Estimated by a model fitted to DFT

| crystal | case | method | long-range migration barrier [eV] |
|---|---|---|---|
| GaSb | Mn interstitial in charge state 0, zinc-blende | ML-estimated HSE06 | 0.36 |